Estimated by a model fitted to DFT

I41/amd Sn(110) on Pm-3m Cu3Au(110) by ML-r2SCAN+rVV10 -> work of separation 2.09 J m-2
orthorhombic gadolinium aluminate (100)/tetragonal InGaSb2(100) [zincblende (110)] stack by ML-r2SCAN+rVV10 -> work of separation 0.38 J m-2
cubic ScPd3(110)/cubic cadmium telluride (110) stack by ML-r2SCAN+rVV10 (remark: this method failed a lab check: work of separation) -> work of separation 1.66 J m-2
hexagonal LaCu2(10-10)/tetragonal dizirconium silicide (101) stack by ML-r2SCAN+rVV10 -> work of separation 3.22 J m-2
cubic silver oxide (100)/monoclinic yttrium tantalate (11-1) stack by ML-r2SCAN+rVV10 -> work of separation 1.22 J m-2
rhombohedral yttrium oxyfluoride (0001)/trigonal BaMg2Bi2(0001) stack by ML-r2SCAN+rVV10 -> work of separation 0.38 J m-2
bcc niobium(110)/wurtzite-stannite copper zinc silicon sulfide (110) stack by ML-r2SCAN+rVV10 (remark: this method failed a lab check: work of separation) -> work of separation 1.95 J m-2
monoclinic hafnium triselenide (10-1)/orthorhombic tantalum(V) nitride (001) stack by ML-r2SCAN+rVV10 -> work of separation 1.07 J m-2
Pt3Sn(111) bonded to tungsten trioxide (−101) (monoclinic tungsten trioxide structure) by ML-r2SCAN+rVV10 (remark: this method failed a lab check: a work of adhesion's change between two substrates) -> work of separation 0.63 J m-2
cubic Nb3Pt(100)/hexagonal LaGa2(0001) stack by ML-r2SCAN+rVV10 -> work of separation 3.51 J m-2
rhombohedral molybdenum disulfide (0001)/hexagonal aluminum nitride (0001)B stack by ML-r2SCAN+rVV10 -> work of separation 0.68 J m-2
cubic Laves phase ZrW2(111)/L21 Co2FeAl(111) stack by ML-r2SCAN+rVV10 -> work of separation 4.77 J m-2
bcc lithium(111)/tetragonal lanthanum oxychloride (001) stack by ML-r2SCAN+rVV10 (remark: this method failed a lab check: work of separation) -> work of separation 0.38 J m-2
orthorhombic AuSn4(110)/rhombohedral Ba2NF(01-12) stack by ML-r2SCAN+rVV10 (remark: this method failed a lab check: work of separation) -> work of separation 1.38 J m-2
cubic nickel monoaluminide (110)/rhombohedral strontium nitride iodide (0001) stack by ML-r2SCAN+rVV10 (remark: this method failed a lab check: work of separation) -> work of separation 0.22 J m-2
B27-TiB(001)/cubic ScNiBi(110) stack by ML-r2SCAN+rVV10 (remark: this method failed a lab check: work of separation) -> work of separation 3.21 J m-2